ML-r2SCAN+rVV10 predicts that Zn2HgO3 (C2/m) has a K0 of 115 GPa.
ML-DFT-r2SCAN predicts that Os3Cr (Pm-3m) has a K0 of 336 GPa.
ML-r2SCAN+rVV10 predicts that Bi2NiMg6 (P-62m) has a K0 of 48.5 GPa.
ML-r2SCAN+rVV10 predicts that As2BrNO2F12 (C2) has a K0 of 17.3 GPa.
ML-r2SCAN+U gives Ba3FeLa3O9 (R-3) a K0 of 98 GPa.
ML-r2SCAN+rVV10 gives W8Zn3Se16 (R3m) a K0 of 83 GPa.
ML-DFT-r2SCAN predicts that ordered Cs0.6Na0.4HoSe2 (R-3m) has a K0 of 40.4 GPa.
ML-DFT-r2SCAN gives V3Al4MgB4O16 (Pm) a K0 of 196 GPa.
ML-DFT-r2SCAN gives AlRu3Th2 (Pmm2) a K0 of 131 GPa.
ML-r2SCAN+U predicts that CaNi3P4O14 (I4/mmm) has a K0 of 143 GPa.
ML-r2SCAN+U predicts that Cu2VO6 (P42/mnm) has a K0 of 203 GPa.
ML-DFT-r2SCAN gives Al4Hg3AuBa2 (P-4m2) a K0 of 56 GPa.
ML-DFT-r2SCAN predicts that Ni9ZnMn2 (P-3m1) has a K0 of 190 GPa.
ML-DFT-r2SCAN gives Nb6WGe (Pm-3) a K0 of 196 GPa.
ML-DFT (LDA) predicts that Ni3SiS4 (Cm) has a K0 of 107 GPa.
ML-DFT-r2SCAN gives Al2Er3 (P3m1) a K0 of 62 GPa.